Estimates for ideal, clean interfaces

ML-r2SCAN+rVV10 gives an Al(110)/Ni$_3$C(01$\bar{1}$2) junction a work of separation of 4.26 J/m².
ML-r2SCAN+rVV10 predicts that an AuSn(0001)/Cu$_2$SiS$_3$(010) junction (remark: this method failed a lab check: work of separation) has a work of separation of 1.04 J/m².